Machine-learning estimates, not calculations

Q: What does surrogate r2SCAN+rVV10 give for hexagonal Si3N4(0001) on top of hexagonal Sr3GaN3(0001)?
A: The separation work is 3.15 J m⁻².

Q: What does surrogate r2SCAN+rVV10 give for hexagonal TaSi2(0001) on top of hexagonal YCu5(11-21)?
A: The separation work is 3.58 J m⁻².

Q: What does surrogate r2SCAN+rVV10 give for tetragonal HfSiS(001) on top of chalcopyrite CuBS2(110) (remark: this method failed a lab check: work of separation)?
A: The separation work is 0.34 J m⁻².

Task: estimate the surrogate r2SCAN+rVV10 result for orthorhombic Sr2Si(100) on top of orthorhombic ZnSiN2(010).
Answer: separation work 1.73 J m⁻²

Q: What does surrogate r2SCAN+rVV10 give for monoclinic Cu6Sn5(001) on top of tetragonal Sr2ZnN2(001) (remark: this method failed a lab check: work of separation)?
A: The separation work is 1 J m⁻².

Q: What does surrogate r2SCAN+rVV10 give for Pnnm PtGe2(010) on P63/mmc Be(10-11)?
A: The separation work is 2.21 J m⁻².

Task: estimate the surrogate r2SCAN+rVV10 result for P6222 TaGe2(10-10) on F-43m GaSb(110) (remark: this method failed a lab check: work of separation).
Answer: separation work 1.5 J m⁻²

Task: estimate the surrogate r2SCAN+rVV10 result for cubic NbO(100) on top of tetragonal FeNi(101).
Answer: separation work 3.93 J m⁻²

Q: What does surrogate r2SCAN+rVV10 give for hexagonal TiSe(10-10) on top of cubic Ag2O(110) (remark: this method failed a lab check: work of separation)?
A: The separation work is 0.97 J m⁻².

Q: What does surrogate r2SCAN+rVV10 give for P63/mmc Mg(0001) on C2/c CaAl4O7(110) (remark: this method failed a lab check: work of separation)?
A: The separation work is 1.37 J m⁻².

Task: estimate the surrogate r2SCAN+rVV10 result for cubic SrHg(110) on top of rhombohedral LaAlO3(10-14) (remark: this method failed a lab check: work of separation).
Answer: separation work 1.15 J m⁻²

Task: estimate the surrogate r2SCAN+rVV10 result for tetragonal ZrH2(101) on top of orthorhombic PtGe2(110).
Answer: separation work 1.77 J m⁻²

Q: What does surrogate r2SCAN+rVV10 give for P4/mmm NbIr(101) on Fm-3m CdF2(110) (remark: this method failed a lab check: work of separation)?
A: The separation work is 1.92 J m⁻².

Task: estimate the surrogate r2SCAN+rVV10 result for Pmmn CuTe(001) on P-3m1 PdTe2(0001).
Answer: separation work 0.35 J m⁻²

Task: estimate the surrogate r2SCAN+rVV10 result for Fm-3m TiC(100) on Fdd2 Sr3As4(010) (remark: this method failed a lab check: work of separation).
Answer: separation work 0.84 J m⁻²

Task: estimate the surrogate r2SCAN+rVV10 result for Fm-3m Au(111) on Pm-3m RuAl(111).
Answer: separation work 3.24 J m⁻²

Task: estimate the surrogate r2SCAN+rVV10 result for face-centered cubic Au(111) on top of matlockite-type NdOCl(001) (remark: this method failed a lab check: work of separation).
Answer: separation work 0.36 J m⁻²

Q: What does surrogate r2SCAN+rVV10 give for P63/mmc Sr(10-11) on I4/mmm Gd2BiO2(001)?
A: The separation work is 2.07 J m⁻².

Task: estimate the surrogate r2SCAN+rVV10 result for orthorhombic AuSn4(110) on top of tetragonal PdS(100) (remark: this method failed a lab check: work of separation).
Answer: separation work 1.67 J m⁻²

Q: What does surrogate r2SCAN+rVV10 give for cubic GaN(110) on top of tetragonal Ga2Te5(101)?
A: The separation work is 0.68 J m⁻².

Task: estimate the surrogate r2SCAN+rVV10 result for cubic LaTe(100) on top of PbFCl-type LaSF(001) (remark: this method failed a lab check: work of separation).
Answer: separation work 0.68 J m⁻²

Q: What does surrogate r2SCAN+rVV10 give for cubic YPt3(100) on top of orthorhombic Bi2GeO5(110) (remark: this method failed a lab check: work of separation)?
A: The separation work is 2.08 J m⁻².

Q: What does surrogate r2SCAN+rVV10 give for orthorhombic ScGe(111) on top of cubic RuAl(110)?
A: The separation work is 3.14 J m⁻².

Task: estimate the surrogate r2SCAN+rVV10 result for cubic ZnSe(110) on top of cubic ZnAl2O4(100).
Answer: separation work 1.78 J m⁻²

Task: estimate the surrogate r2SCAN+rVV10 result for orthorhombic Hf3AlN(001) on top of orthorhombic ZrGe2(021).
Answer: separation work 2.83 J m⁻²

Q: What does surrogate r2SCAN+rVV10 give for cubic perovskite KTaO3(100) on top of orthorhombic SrZrO3(101)?
A: The separation work is 1.24 J m⁻².

Q: What does surrogate r2SCAN+rVV10 give for cubic YSe(100) on top of orthorhombic LiC(011) (remark: this method failed a lab check: work of separation)?
A: The separation work is 0.72 J m⁻².

Q: What does surrogate r2SCAN+rVV10 give for trigonal GaPO4(10-10) on top of orthorhombic FeP2(010)?
A: The separation work is 0.75 J m⁻².

Q: What does surrogate r2SCAN+rVV10 give for P-62m TaN(10-10) on P3121 AlAsO4(0001) (remark: this method failed a lab check: work of separation)?
A: The separation work is 3.3 J m⁻².

Task: estimate the surrogate r2SCAN+rVV10 result for rhombohedral RbNdO2(0001) on top of cubic LiCl(100).
Answer: separation work 0.23 J m⁻²

Task: estimate the surrogate r2SCAN+rVV10 result for the Y(0001)/scheelite-structured SrMoO4(001) interface (remark: this method failed a lab check: a work of adhesion's change between two substrates).
Answer: ideal work of separation (W_sep) 2.07 J m⁻²

Task: estimate the surrogate r2SCAN+rVV10 result for P3121 IrGe4(10-11) on Fm-3m TaC(100).
Answer: separation work 1.87 J m⁻²